| crystal | theory | free energy of segregation to grain boundaries [eV] |
|---|---|---|
| Bi solute in Ni at 650 K | ML-r2SCAN | -1.15 |